# Output of a DFT surrogate for real and hypothetical materials

[ML-r2SCAN meta-GGA] SeBeH5 (space group Cmcm): average electron effective mass = 0.65 m_e